Estimates from a network trained on simulations for known or invented materials (not first-principles results).

When intermetallic Y₂Fe₈Co₉ [R-3m, No. 166] is calculated with ML-r2SCAN, the imaginary part of the interband dielectric function at 2 eV is 22.0.

We ran ML-r2SCAN on Sc2Rh3Mn2 [C2/m] and found that its imaginary part of the interband dielectric function at 2 eV is 22.1.

When Y₂Ni₄GaSi₃ (yttrium nickel gallium silicide) [P-4m2, No. 115] is calculated with ML-r2SCAN, the imaginary part of the interband dielectric function at 2 eV is 11.7.

When intermetallic TiRu₃Al₂ [P-3m1, No. 164] is calculated with ML-r2SCAN, the imaginary part of the interband dielectric function at 2 eV is 15.1.

We ran ML-r2SCAN on intermetallic Y₄GaAg₂In [R-3m, No. 166] and found that its imaginary part of the interband dielectric function at 2 eV is 15.5.

When Sc3TiPt4 [Im-3m] is calculated with ML-r2SCAN, the imaginary part of the interband dielectric function at 2 eV is 6.30.

When intermetallic Ba₄SrAg₅Sc [R-3m, No. 166] is calculated with ML-r2SCAN, the imaginary part of the interband dielectric function at 2 eV is 7.4.

When intermetallic Ru₂MoAl [P4/mmm, No. 123] is calculated with ML-r2SCAN, the imaginary part of the interband dielectric function at 2 eV is 29.9.

We ran ML-r2SCAN on intermetallic La₃Cu₂Ga [Cmmm, No. 65] and found that its imaginary part of the interband dielectric function at 2 eV is 19.4.

When Ba₅Sr₃Mg₄AlRh₄ [I-43m, No. 217] is calculated with ML-r2SCAN, the imaginary part of the interband dielectric function at 2 eV is 13.4.

We ran ML-r2SCAN on Ba3Mg2Zn9Bi2Pt [P31m] and found that its imaginary part of the interband dielectric function at 2 eV is 22.1.

We ran ML-r2SCAN on La3Nb8Zn3 [C2/m] and found that its imaginary part of the interband dielectric function at 2 eV is 24.1.

When intermetallic CaSn₃Mg₂ [C2/m, No. 12] is calculated with ML-r2SCAN, the imaginary part of the interband dielectric function at 2 eV is 23.7.

When intermetallic La₂Pt₃In [P6₃/mmc, No. 194] is calculated with ML-r2SCAN, the imaginary part of the interband dielectric function at 2 eV is 18.2.

We ran ML-r2SCAN on Al₃Zn₅In₃SbAu₃ [C2/c, No. 15] and found that its imaginary part of the interband dielectric function at 2 eV is 24.9.

We ran ML-r2SCAN on intermetallic CaIrCuGa [R3m, No. 160] and found that its imaginary part of the interband dielectric function at 2 eV is 11.7.

We ran ML-r2SCAN on Li₄Ta₂Co₃Cu₂₁Pt₂ [Cc, No. 9] and found that its imaginary part of the interband dielectric function at 2 eV is 22.1.

When Er₅Mg₃Si₇Sn₂ [P-6m2, No. 187] is calculated with ML-r2SCAN, the imaginary part of the interband dielectric function at 2 eV is 23.1.

We ran ML-r2SCAN on CsTi₂TaS₆ (cesium titanium tantalum sulfide) [P6₃/mcm, No. 193] and found that its imaginary part of the interband dielectric function at 2 eV is 2.28.

When Ba3Mg2ZnIn3 [Pnma] is calculated with ML-r2SCAN, the imaginary part of the interband dielectric function at 2 eV is 18.8.

We ran ML-r2SCAN on intermetallic Cr₄CuAl₅ [P3m1, No. 156] and found that its imaginary part of the interband dielectric function at 2 eV is 23.8.

When intermetallic SrSc₂Al₃ [P4/mmm, No. 123] is calculated with ML-r2SCAN, the imaginary part of the interband dielectric function at 2 eV is 23.1.

We ran ML-r2SCAN on TiRhZn2 [Fm-3m] and found that its imaginary part of the interband dielectric function at 2 eV is 23.6.

We ran ML-r2SCAN on CuAl4 [I4/m] and found that its imaginary part of the interband dielectric function at 2 eV is 30.3.